SrZn32Cd7Se32O8 [R3m] | ML-r2SCAN+rVV10 | electron effective mass 0.147 electron masses
Be$_4$MoO$_7$ [P6$_3$mc, hexagonal] | ML-r2SCAN+rVV10 | bulk modulus 208 GPa
a-Si$_{22.3}$Al$_{16.1}$O$_{47.4}$N$_{14.2}$ | ML-r2SCAN with HSE06's shift (remark: a learned potential made the glass; this method failed a lab check) | predicted Tauc gap 5.65 eV
R-3m PtCoO2(0001) on I-42d MgGeP2(110) | ML-r2SCAN+rVV10 with HSE06 band edges (remark: this method failed a lab check) | electron barrier 0.98 eV
β-Al0.25In0.25Ga1.5O3/β-Al0.5Ga1.5O3 on β-Al0.25Ga1.75O3(010) | an ML model of a dielectric-dependent hybrid with spin–orbit coupling (remark: this method failed a lab check) | electron barrier from the first layer into the second 0.51 eV
Sc6ZrS8 [Fm-3m] | ML-DFT (r2SCAN) | bulk modulus 97 GPa
LuAlO$_3$ (lutetium orthoaluminate) [R3c, rhombohedral] | ML-hybrid DFT (HSE06) | electronic permittivity 3.63
Nb$_6$Zn$_2$Fe$_{18}$Ni$_6$N$_7$ [P2$_1$/m, monoclinic] | ML-DFT (r2SCAN) | bulk modulus 201 GPa